| formula | space group | functional | predicted band gap [eV] |
|---|---|---|---|
| lithium mercury neptunium hydride (Li<sub>2</sub>HgNpH<sub>8</sub>) | I-4, no. 82 | ML-DFT-HSE06 | 2.38 |
| potassium ruthenium oxide (K<sub>4</sub>Ru<sub>5</sub>O<sub>12</sub>) | P-3m1, no. 164 | ML-DD-RSH-CAM with spin-orbit coupling | 2.33 |